Learned estimates of DFT results for materials that may not exist (not simulated directly).

CuGa<sub>5</sub>Te<sub>8</sub> (copper gallium telluride) (P4/mnc, no. 128)
functional: ML-r²SCAN+rVV10
electron effective mass m*: 0.29 mₑ

CsAgGeF<sub>6</sub> (P1, no. 1)
functional: ML-r²SCAN+rVV10
electron effective mass m*: 0.61 mₑ